## monoclinic CuLi8N3 (#12)
ML-r²SCAN+rVV10 results
isotropic average of the lattice thermal conductivity tensor at 300 K without isotopic disorder (phonon Boltzmann equation, r2SCAN meta-GGA): 5.0 W/m·K